# Neural-network predictions

[ML-DFT (r2SCAN)] ordered ZrGe1.5Si0.5 [C222_1]: vibrational Helmholtz free energy at 298 K = -12 meV atom⁻¹
[ML-HSE06 + SOC] GaSb0.25As0.75/GaSb0.125As0.875 heterojunction, coherently strained to (110)-oriented Ge: estimated bandgap of GaAs0.75Sb0.25 = 0.96 eV
[ML-r2SCAN+rVV10] POF [Pnma]: vibrational Helmholtz free energy at 1000 K = -231 meV atom⁻¹
[ML-DFT (r2SCAN)] Ba4Bi6O19 [I23]: zero-point vibrational energy (ZPVE) = 55.3 meV atom⁻¹